{"compound": "Pr6NiSe2", "space_group": "No. 58", "method": "ML-DFT (r2SCAN)", "absorption cross section per particle volume (C_abs/V) for a small sphere immersed in water, 400 to 700 nm [μm²/μm³]": 22}
{"compound": "CoRh4Ge2", "space_group": "No. 166", "method": "ML-DFT (r2SCAN)", "DFT+SOC formation energy [eV per atom]": -0.4}